These calculated values have been blurred a little, so none is exact.

Approximate r2SCAN+rVV10 with HSE06 band edges predicts the electron barrier from the lower sheet into the upper for a bilayer with WSi2N4 on top of CdPSe3 to be about 0.6 eV.
The approximate r2SCAN+rVV10 with HSE06 band edges functional places the electron barrier from the lower sheet into the upper for a bilayer with WTeSe on top of tungsten ditelluride at -0.84 eV.
Evaluating the electron barrier from the lower sheet into the upper for a bilayer with MoSTe on top of HfSeS (remark: unreliable, as it has next to no gap) with approximate r2SCAN+rVV10 with HSE06 band edges gives about 1.0 eV.
We consider a bilayer with bismuth oxychloride on top of MoxW1−xSe2 (x = 0.5), for which the approximate r2SCAN+rVV10 with HSE06 band edges electron barrier from the lower sheet into the upper is about -1.13 eV.
For a bilayer with hafnium nitride bromide on top of molybdenum disulfide, we find the approximate r2SCAN+rVV10 with HSE06 band edges electron barrier from the lower sheet into the upper to be -0.2 eV.
Method: approximate r2SCAN+rVV10 with HSE06 band edges; property: electron barrier from the lower sheet into the upper; structure: a bilayer with molybdenum sulfide selenide on top of MoxW1−xS2 (x = 0.75); value: 0.0 eV.
The short answer is that the approximate r2SCAN+rVV10 with HSE06 band edges electron barrier from the lower sheet into the upper for WTe2 on Mo0.5W0.5Te2 is 0.22 eV.
If you need the electron barrier from the lower sheet into the upper for a bilayer with tin monoxide on top of HfSeS, approximate r2SCAN+rVV10 with HSE06 band edges gives 2.1 eV.
